Calculated results with some random noise added

formula & case & method & remark & binding energy for neutral defects (energy cost of separating the pair) [eV] \\
\hline
monoclinic HfO$_2$ & N$_{\mathrm{O}}$-F$_{\mathrm{i}}$ pair & approximate HSE06 & N_O–F_i(0) can rearrange into a lower defect; N_O–F_i can rearrange into a lower defect; the host may rearrange around F_i(0); F_i can rearrange into a lower defect & 1.57 \\